Approximate values from a learned model for real and hypothetical materials (not simulated directly):

[ML-r2SCAN+rVV10 with HSE06 band edges] SnBeSb2 (I-42d, #122), V_Sb defect, defect formation energy minimized over growth conditions (remark: further charges may be stable): charge-state +1 formation energy (EF at the VB maximum) = 2.04 eV
[ML-r2SCAN with HSE06 band edges] BeKPO4 (Pna21, #33), H_i defect, defect formation energy minimized over growth conditions (remark: further charges may be stable): charge-state +1 formation energy (EF at the VB maximum) = -1.82 eV
[ML-r2SCAN with HSE06 band edges] NbLi4KTe5 (P-1, #2), La_K defect, defect formation energy minimized over growth conditions (remark: further charges may be stable): charge-state +1 formation energy (EF at the VB maximum) = -0.17 eV
[ML-r2SCAN+rVV10 with HSE06 band edges] pavonite (Bi3AgS5), Ag_S defect, defect formation energy minimized over growth conditions (remark: further charges may be stable): charge-state +1 formation energy (EF at the VB maximum) = 0.43 eV